| Compound | Theory | Interface dipole [eV] |
|---|---|---|
| cubic InP(111)B/tetragonal Rb₂HgO₂(101) interface | ML-r2SCAN+rVV10 | 3.37 |
| cubic PbSe(111)/cubic Ge(111) interface | ML-r2SCAN+rVV10 | -0.97 |